Estimated by a model fitted to DFT

ML-predicted HSE06 predicts that the (Fe(Al) + Fe(Al)) complex in corundum (Al2O3) has a binding energy of the complex for p-type limit, E_F = E_v (> 0 is attractive) of -1.36 eV. ML-r2SCAN gives Ca(i) migration in 4H-SiC (+2 charge state) a migration barrier of 2.38 eV. surrogate HSE06 gives the (Y(Hf) + In(Hf)) complex in monoclinic HfO2 a binding energy of the complex for In(Hf)^0 + Y(Hf)^0 ⇌ (In(Hf)–Y(Hf))^0 (> 0 is attractive) of 1.06 eV. surrogate HSE06 gives the (Na(i) + N(O)) complex in β-Ga2O3 (C2/m) a binding energy of the complex for N(O)^0 + Na(i)^+ ⇌ (N(O)–Na(i))^+ (> 0 is attractive) of -0.02 eV.